Estimated by a model fitted to DFT

bulk hexagonal BN, +1 state of Lu_i by ML-estimated r2SCAN → kinetic barrier to long-range diffusion 0.43 eV